Rough figures, taken from calculations and perturbed at random

{"formula": "gallium mononitride (GaN)", "case": "nearest-neighbor V_Ga–V_N pair", "xc": "approximate HSE06", "binding energy (positive if they attract) (v_Ga(-2) + v_N(+1) → v_Ga–v_N(-1)) [eV]": 2.59}
{"formula": "monoclinic hafnium(IV) oxide", "case": "nearest-neighbor S_O–W_Hf pair", "xc": "approximate HSE06", "remark": "S_O–W_Hf(+8) may not be converged; the host may rearrange around S_O–W_Hf(+8); S_O(+8) may not be converged; a level of S_O–W_Hf may be missing", "binding energy (positive if they attract) (Fermi level at the host's own trapped hole's level) [eV]": -2.84}
{"formula": "monoclinic zirconium(IV) oxide", "sg": "P2_1/c", "case": "nearest-neighbor Si_Zr–Ti_Zr pair", "xc": "approximate HSE06", "remark": "some electrons of Si_Zr–Ti_Zr(-3) may be the host's own; some electrons of Si_Zr(-2) may be the host's own", "binding energy (positive if they attract) (Si_Zr(-2) + Ti_Zr(-1) → Si_Zr–Ti_Zr(-3)) [eV]": 0.33}
{"formula": "alpha-Al2O3", "sg": "R-3c", "case": "Cl on O's site next to Y on Al's site", "xc": "approximate HSE06", "binding energy (positive if they attract) (Fermi level at the valence band's top) [eV]": 0.51}